Output of a DFT surrogate for materials that may not exist.

Task: estimate the ML-r²SCAN+rVV10 result for BaMg₃Se₄ (P6₃/mmc, #194) (at T = 300 K).
Answer: isotopically pure lattice thermal conductivity 2.24 W/(m K)

Task: estimate the ML-r²SCAN+U result for CsZnPO₄ (Pnma, #62).
Answer: bulk modulus 44.4 GPa

Q: What does ML-r2SCAN meta-GGA give for the (211) surface of TiZn (Pm-3m)?
A: The work function is 3.92 eV.

Q: What does ML-r2SCAN meta-GGA give for a (10-10)-oriented Zr₂AlN surface (P6₃/mmc, #194)?
A: The work function is 3.64 eV.

Task: estimate the ML-r2SCAN meta-GGA result for Ti₉Ir₇N₂ (Pm-3m, #221).
Answer: shear modulus 107 GPa

Q: What does ML-r²SCAN+rVV10 give for bilayer Bi2Te2S (remark: this method failed a lab check)?
A: The work of separation is 0.289 J/m².

Q: What does ML-r2SCAN meta-GGA give for a-Al₂O₃-Y₂O₃-HfO₂ (molar ratio 36.8:23.2:40) (remark: a learned potential made the glass)?
A: The static dielectric constant is 14.4.

Task: estimate the ML-r²SCAN with HSE06's shift result for amorphous Ge9Sn54S37 (remark: a learned potential made the glass; this method failed a lab check).
Answer: estimated Tauc gap 0.37 eV

Task: estimate the ML-r²SCAN+rVV10 result for I-42d SiO2(001) on Fm-3m HgSe(100) (remark: this method failed a lab check).
Answer: work of separation 1.11 J/m²

Q: What does ML-r2SCAN meta-GGA give for Sr₂Ca₂Zn₆In₄Au₇ (P-4m2, #115)?
A: The formation energy is -0.52 eV per atom.

Q: What does ML-HSE06 hybrid DFT give for cadmium on the dysprosium site (Cd_Dy) in spinel Dy₂CdS₄ (remark: further charges may be stable; 4f levels left out)?
A: The transition level above valence band (+1/0) is 0.24 eV.

Q: What does ML-RPBE give for a (1 0 3)-oriented EuCu₂Si₂ surface (I4/mmm, #139)?
A: The adsorption energy of N by RPBE is -0.39 eV.

Q: What does ML-r²SCAN with HSE06 band edges give for a lithium substitutional on hafnium (Li_Hf) in Na₂UHfN₄ (P2/m, #10) (in the growth limit that most favours this defect) (remark: further charges may be stable)?
A: The formation energy with Fermi level in mid gap is 2.50 eV.

Q: What does an ML model of the study of a defect (r²SCAN, against HSE06's band edges, with one trapped carrier's self-interaction removed) give for an aluminum substitutional on zirconium (Al_Zr) in Sr₂ZrO₄ (I4/mmm, #139) (remark: further charges may be stable)?
A: The defect's formation energy in mid-gap, under the growth that favours it is -0.22 eV.

Q: What does ML-HSE06 hybrid DFT give for Cu₃(OH)₂F₄ (P2₁/c, #14)?
A: The electronic permittivity is 2.73.

Q: What does ML-r²SCAN+rVV10 give for a-La₂O₃-SiO₂ (molar ratio 62.6:37.4) (remark: a learned potential made the glass)?
A: The formation energy is -3.60 eV/atom.

Task: estimate the ML-HSE06 hybrid DFT result for a carbon substitutional on oxygen (C_O) in Ba₂SnO₄ (I4/mmm, #139) (remark: further charges may be stable).
Answer: transition level above valence band (0/-1) 2.99 eV

Task: estimate the ML-r2SCAN meta-GGA result for CsAgCeO₃ (Cmcm, #63).
Answer: hole mass 2.76 m_e

Task: estimate the ML-HSE06 hybrid DFT result for a phosphorus self-interstitial (Pᵢ) in InAlP₂ (P-4m2, #115) (remark: further charges may be stable).
Answer: transition level above valence band (0/-1) 1.36 eV

Q: What does ML-r2SCAN meta-GGA give for Y₃InO₆ (Ia-3, #206)?
A: The mean linear thermal expansion at 300 K is 6.8 ppm/K.

Task: estimate the ML-r²SCAN+U result for Fe₂Sn₃Rh₂S₂F₁₆ (P4₂/mnm, #136) (remark: without LO-TO splitting).
Answer: highest zone-center phonon 599 cm⁻¹

Task: estimate the ML-r²SCAN+rVV10 result for a (1 1 -1)-oriented Ba₈Mn₈O₂₁ surface (C2, #5).
Answer: ionization energy 3.33 eV

Task: estimate the ML-r²SCAN on a learned potential's paths result for Ni migration by the vacancy mechanism in BaPt2Ni9 (R-3m) (path: the easiest).
Answer: migration barrier 1.18 eV

Task: estimate the ML-r2SCAN meta-GGA result for Zr₃Y on Al₂O₃ (remark: a learned potential made the glass).
Answer: unrelaxed work of separation 3.60 J/m²

Task: estimate the ML-HSE06 hybrid DFT result for a-SiO₂-Y₂O₃-Ta₂O₅-TiO₂ (molar ratio 73.9:11.5:9.7:4.8) (remark: a learned potential made the glass).
Answer: estimated gap with tail states 5.01 eV

Task: estimate the ML-HSE06 + spin-orbit coupling result for the Ge₀.₉₀₆₂₅Si₀.₀₉₃₇₅/Ge₀.₄₀₆₂₅Si₀.₅₉₃₇₅ interface grown on MgS₀.₅Se₀.₅(110) (remark: this method failed a lab check).
Answer: electron barrier from the first layer into the second -0.10 eV

Q: What does ML-r²SCAN+rVV10 give for a-Te₅₃Ge₂₃Ag₁₄Sb₁₀ (remark: a learned potential made the glass)?
A: The formation energy is 0.04 eV/atom.

Q: What does ML-HSE06 hybrid DFT give for an oxygen self-interstitial (Oᵢ) in Ba₃Gd₂Zr₂SnO₁₂ (I4/mcm, #140) (remark: further charges may be stable)?
A: The transition level above valence band (+1/0) is 0.64 eV.

Q: What does ML-r²SCAN+U+rVV10 give for RbBiMnF₆ (C2/m, #12)?
A: The formation energy is -2.80 eV per atom.

Task: estimate the ML model of the study of adsorption in HSE06 (starting from r²SCAN's structures) result for a (14-50)-oriented La₃Pd₄ surface (R-3, #148).
Answer: adsorption energy of O by HSE06 -2.09 eV

Q: What does ML-r2SCAN meta-GGA give for a-Y₀.₅Si₀.₅O₁.₃₆N₀.₂₆ (remark: a learned potential made the glass)?
A: The estimated gap with tail states is 3.81 eV.

Task: estimate the ML-r2SCAN meta-GGA result for a (0 1 0)-oriented Hf₅Zr₅Ag₆ surface (Amm2, #38).
Answer: surface energy 1.72 J/m²